O7Sm3V sample notes — ML-estimated energy gap should be 2.97 eV.

In0.79Ga0.21As (space group F-43m) sample notes — ML-estimated energy gap should be 0.59 eV.

CuBiSe0.6S0.4O sample notes — ML-estimated energy gap should be 0.74 eV.

Eu2Sb2Se9Tl2 sample notes — ML-estimated energy gap should be 0.55 eV.

Fe2OSb4Sr2Ti2 (I4/mmm) sample notes — ML-estimated a-axis lattice constant should be 3.968 Å.

BSi sample notes — ML-estimated linear expansion coefficient should be 7.0 10⁻⁶/K.

As16Ce3Li sample notes — ML-estimated phonon thermal conductivity should be 2.2 W m⁻¹ K⁻¹.

MnO9Si2Sr3 sample notes — ML-estimated energy gap should be 4.22 eV.